cubic MnTiNiCu (#216) / ML-r2SCAN meta-GGA / interband ε_2 at 3 eV: 16.5
hexagonal WV3Ru2B9 (#186) / ML-r2SCAN meta-GGA / atomisation energy per atom: 6.54 eV atom⁻¹
tetragonal Hf4Zr12Sc4Cu9Au3 (#121) / ML-r2SCAN meta-GGA / elastic stiffness constant C44: 46.0 GPa
hexagonal RbGaW7Se25 (#182) / ML-r²SCAN+rVV10 / gap to the next-higher conduction band: 0.00 eV
monoclinic Y15Sc5Mn4In2Ga6 (#5) / ML-r2SCAN meta-GGA / log-log slope of magnetic moment versus volume: 0.63
triclinic MgMn6W4C2O24 (#2) / ML-r²SCAN+U / valence band DOS mass: 6.9 mₑ
tetragonal Ca4Mg2RuO4 (#139) / ML-r²SCAN+rVV10 / magnetic moment: 0.001 Bohr magnetons per atom
ScTi5N6 (C2/m) / ML-r2SCAN meta-GGA / Drude plasma energy (maximum over directions): 6.32 eV
amorphous SiO2-ZrO2-Al2O3 (31.8 mol% ZrO2 and 13.6 mol% Al2O3, balance SiO2) / ML-r²SCAN+rVV10 (remark: a learned potential made the glass) / average number of nearest neighbors per cation: 4.62
monoclinic CsYCu2OI4 (#10), (111) facet, from the bulk band edges / ML-HSE06 hybrid DFT / electron affinity χ: 2.38 eV
trigonal SrCl2 (#164) / ML-r²SCAN shifted to the HSE06 gap+SOC / predicted absorption threshold measured from the band-gap energy: 0.237 eV
hexagonal LaNi8Ir2Pt2RhAu (#187) / ML-r2SCAN meta-GGA / E_form (SOC): -0.14 eV atom⁻¹
tetragonal Zr4Nb13Al6Ge5 (#107) / ML-r2SCAN meta-GGA / reflectance at 650 nm: 54.6 %
monoclinic Co2NiTe6 (#9) / ML-r²SCAN+rVV10 / density of states at the Fermi energy: 0.395 per eV per atom
hexagonal CeZr3As2N2 (#186) / ML-r2SCAN meta-GGA / atomisation energy per atom: 6.11 eV atom⁻¹
monoclinic TaV3Si2BrO10 (#13) / ML-r²SCAN+U / predicted lowest direct bandgap: 0.45 eV